At the ML-r2SCAN with spin–orbit coupling level, K2Na2GePbBr12 (space group P1) shows a conduction spin splitting coefficient α of 0.079 eV Å.
According to ML-r2SCAN with spin–orbit coupling, Mn5H11ClN2OS (space group P-1) has a conduction spin splitting coefficient α of 0.000 eV Å.
At the ML-r2SCAN with spin–orbit coupling level, MgTi2Se2(PSe4)2 (space group Fddd) shows a conduction spin splitting coefficient α of 0.000 eV Å.
At the ML-r2SCAN with spin–orbit coupling level, VSrCsSe4 (space group Pnma) shows a conduction spin splitting coefficient α of 0.000 eV Å.
At the ML-r2SCAN with spin–orbit coupling level, CdSr2AsP (space group Cmc2_1) shows a conduction spin splitting coefficient α of 0.088 eV Å.
According to ML-r2SCAN with spin–orbit coupling, C10H18CaCl2F2O4 (space group P21/c) has a conduction spin splitting coefficient α of 0.000 eV Å.
At the ML-r2SCAN with spin–orbit coupling level, C8H16As2O6Sc (space group P2_1/c) shows a conduction spin splitting coefficient α of 0.000 eV Å.
At the ML-r2SCAN with spin–orbit coupling level, ScHfPS2 (space group P3m1) shows a conduction spin splitting coefficient α of 0.086 eV Å.
According to ML-r2SCAN with spin–orbit coupling, C14H12F2MgCl6 (space group P2_1/c) has a conduction spin splitting coefficient α of 0.000 eV Å.
According to ML-r2SCAN with spin–orbit coupling, KLiNb2Te3F6 (space group Pnma) has a conduction spin splitting coefficient α of 0.000 eV Å.
At the ML-r2SCAN with spin–orbit coupling level, CsAgZnS2 (space group R-3m) shows a conduction spin splitting coefficient α of 0.000 eV Å.
At the ML-r2SCAN with spin–orbit coupling level, Hg5KCl11 (space group C2/m) shows a conduction spin splitting coefficient α of 0.000 eV Å.
According to ML-r2SCAN with spin–orbit coupling, TiPdSe11S5 (space group P-1) has a conduction spin splitting coefficient α of 0.000 eV Å.
At the ML-r2SCAN with spin–orbit coupling level, AuRb5O2Se (space group P4/mmm) shows a conduction spin splitting coefficient α of 0.000 eV Å.
At the ML-r2SCAN with spin–orbit coupling level, Nb2RbCsN4O16 (space group P-1) shows a conduction spin splitting coefficient α of 0.000 eV Å.
According to ML-r2SCAN with spin–orbit coupling, YCaRbBr6 (space group P-31c) has a conduction spin splitting coefficient α of 0.000 eV Å.
According to ML-r2SCAN with spin–orbit coupling, MgN2 (space group P21/c) has a conduction spin splitting coefficient α of 0.000 eV Å.
According to ML-r2SCAN with spin–orbit coupling, C16H15TlBrRu3 (space group P-1) has a conduction spin splitting coefficient α of 0.000 eV Å.
According to ML-r2SCAN with spin–orbit coupling, C18H15GaCl3In (space group P-1) has a conduction spin splitting coefficient α of 0.000 eV Å.
At the ML-r2SCAN with spin–orbit coupling level, C7H8Br6O2S (space group P-1) shows a conduction spin splitting coefficient α of 0.000 eV Å.
At the ML-r2SCAN with spin–orbit coupling level, ThO2 (space group I41/amd) shows a conduction spin splitting coefficient α of 0.000 eV Å.
At the ML-r2SCAN with spin–orbit coupling level, As10H12S3 (space group C2/m) shows a conduction spin splitting coefficient α of 0.000 eV Å.
According to ML-r2SCAN with spin–orbit coupling, TiZnCs2S4 (space group Fddd) has a conduction spin splitting coefficient α of 0.000 eV Å.
According to ML-r2SCAN with spin–orbit coupling, Pd4Cd6Ti4SrBaO24 (space group I4/mmm) has a conduction spin splitting coefficient α of 0.000 eV Å.
At the ML-r2SCAN with spin–orbit coupling level, Mo3Lu2O12 (space group C2/c) shows a conduction spin splitting coefficient α of 0.000 eV Å.
At the ML-r2SCAN with spin–orbit coupling level, Al4LiBO8 (space group F-43m) shows a conduction spin splitting coefficient α of 0.000 eV Å.
According to ML-r2SCAN with spin–orbit coupling, Cr2AgTlBr4 (space group I222) has a conduction spin splitting coefficient α of 0.479 eV Å.
At the ML-r2SCAN with spin–orbit coupling level, N2H9VO4 (space group R3) shows a conduction spin splitting coefficient α of 0.063 eV Å.
According to ML-r2SCAN with spin–orbit coupling, HfLiCsCl6 (space group P-31c) has a conduction spin splitting coefficient α of 0.000 eV Å.
According to ML-r2SCAN with spin–orbit coupling, NpNaBr5 (space group C2/c) has a conduction spin splitting coefficient α of 0.000 eV Å.
At the ML-r2SCAN with spin–orbit coupling level, SrBe2Al2O6 (space group Fddd) shows a conduction spin splitting coefficient α of 0.000 eV Å.
At the ML-r2SCAN with spin–orbit coupling level, C10H18N8NiFe2 (space group P-1) shows a conduction spin splitting coefficient α of 0.000 eV Å.